La2MgGa4Al3 [P-4m2, #115] was studied in ML-r2SCAN meta-GGA, where its interconnect figure of merit ρλ equals 20.3 ×10⁻¹⁶ Ω m².

Within ML-r2SCAN meta-GGA, Mg2Pd4InSi3 [P-4m2, #115] is found to have a plasmonic figure of merit −ε′/ε″ at 633 nm of 0.62.

amorphous Ga–As–Se (40 at.% Ga, 25 at.% As and 35 at.% Se) was studied in ML-r²SCAN+rVV10 (remark: a learned potential made the glass), where its ⟨CN⟩ equals 3.4.

MgSn2As2 [R-3m, #166] was studied in ML-r2SCAN meta-GGA, where its lowest plasma frequency ωp equals 2.73 eV.

SrSnPbS6 [P222] was studied in ML-r2SCAN meta-GGA, where its Ranganathan–Ostoja-Starzewski anisotropy index equals 0.54.

HgMnInTe3 [Cm, #8] (at T = 300 K) was studied in ML-r²SCAN+rVV10, where its % of heat-carrying phonon scattering from 4ph processes equals 31.1.

Ca3Ru4Ge4 [I-43m, #217] was studied in ML-r2SCAN meta-GGA, where its reflectance at a wavelength of 633 nm equals 44.9 %.

Within ML-r2SCAN meta-GGA, Mo12Sn3P [Pmmm, #47] is found to have an imaginary part of the interband dielectric function at 0.5 eV of 76.

Within ML-r2SCAN meta-GGA, ZrWCr [Imma, #74] is found to have a total solar absorptance of an opaque surface of 38.5 %.

Within ML-r²SCAN+rVV10, KMg2Cd2As3 [R-3m, #166] is found to have a longitudinal sound velocity of 4.21 km s⁻¹.

Ho3SbO3 [C2/m] was studied in ML-r2SCAN meta-GGA, where its characteristic Debye temperature Θ equals 304 K.

Within ML-r2SCAN meta-GGA, ZrPdPb [F-43m, #216] is found to have a highest infrared intensity among the vibrational modes of 511 km/mol.

Within ML-r2SCAN meta-GGA, Y3Mg8Cd16Ge12 [Pm, #6] is found to have a reflectance at a wavelength of 650 nm of 58.1 %.

Ga7InP8 [F-43m, #216] was studied in ML-r2SCAN meta-GGA, where its highest transverse thin-film piezoelectric coefficient e31,f equals 0.121 C m⁻².

Within ML-r²SCAN+rVV10, RbErS2 [P-1, #2] (at T = 300 K) is found to have a c-axis lattice thermal conductivity of 2.52 W/(m·K).

Within ML-r²SCAN+rVV10, Zr6IrAl2 [P-62m] is found to have a density of states at the Fermi level of 1.07 per eV per atom.